Estimated by a model fitted to DFT

α-Al2O3 in R-3c, Be on Al's site next to interstitial Ni; ML-HSE06; fixed-charge binding energy for Be_Al(-1) + Ni_i(+2) → Be_Al–Ni_i(+1) 1.85 eV
ZrO2 in P42/nmc, titanium migration by the interstitial mechanism, tetragonal, charge +3; estimated r2SCAN; activation energy for migration 2.44 eV
monoclinic HfO2 in P21/c, extra, interstitial Be atom beside Al at a Hf site; surrogate HSE06; energy lowering upon pairing, Al_Hf(-1) + Be_i(0) → Al_Hf–Be_i(-1) 0.69 eV
4H-SiC, substitutional Zn on the C site in the first coordination shell of Bi on the Si sublattice; ML-HSE06; stabilization energy of the pair in Bi_Si(+1) + Zn_C(+1) → Bi_Si–Zn_C(+2) 0.24 eV
wurtzite AlN, complex of As at a site normally held by N and Mg on the Al sublattice at nearest-neighbour separation; estimated HSE06; binding energy (positive if they attract) (Fermi level at mid-gap) -0.12 eV
silicon, complex of an Ag_Si substitution and a Na atom at an interstitial site; ML-predicted HSE06 (remark: shallow levels aren't counted); -1/-2 level relative to the VBM 1.14 eV